Throughout this document, values are a machine-learned model's estimates of what the named functional would produce, not calculations or measurements. Some random noise has been added.

Evaluating the interfacial work of separation (both surfaces relaxed, impurity retained by the one that binds it more strongly) for the interface between Cu(111) and N-ended tungsten carbide-type TaN(0001) containing 1.9e14 atoms/cm² of S (remark: this method has passed no lab check, and failed one on pairs that react) with ML-predicted r2SCAN+rVV10 gives about 1.53 J/m².
The ML-predicted r2SCAN+rVV10 data give the work of separation after relaxation for the Ca(111)-on-Sc2O3(110) (bixbyite structure) interface carrying C at 2.2 atoms per nm² (remark: this method failed a lab check: a work of adhesion's change between two substrates) as 0.9 J/m².
We consider the 1NN complex of substitutional Se on the O site with the Nb-on-Mg substitution in rock-salt MgO, for which the ML-predicted HSE06 binding energy (neutral pair relative to its separate neutral parts, positive if bound) is 0.0 eV.
ML-predicted HSE06 | WSe2 (P63/mmc) with La on the W sublattice sitting right next to an empty W lattice site (remark: all defects neutral) | binding energy | about 0.76 eV
If you need the interface segregation energy (lowest-energy interface site minus semiconductor bulk site) for the Cr3Ge/Ge(111) interface with interstitial Cr (remark: an idealized interface), ML-predicted r2SCAN gives -3.9 eV.
Evaluating the relaxed film-substrate work of separation for a film of Rh(111) on rutile-type MgF2(101) with 1.2e15 B atoms per square centimetre at the interface (remark: not checked against measurements) with ML-predicted r2SCAN gives 0.01 J/m².
At the ML-predicted HSE06 level, the association energy (energy released on pairing, with all species neutral) for the H interstitial paired with one Bi atom in place of a host Ge atom at nearest-neighbour distance in quartz-type GeO2 is 2.0 eV.
For zinc-blende GaSb with the Ru-on-Ga substitution sitting right next to the Te-on-Sb substitution (remark: all defects neutral), the pair binding energy expected from ML-predicted HSE06 is 0.63 eV.
